Output of a DFT surrogate for materials that may not exist.

| Compound | Space group | Method | Bulk elastic modulus [GPa] |
|---|---|---|---|
| LiHg2InTe4 | I-42m | ML-DFT (r2SCAN) | 34 |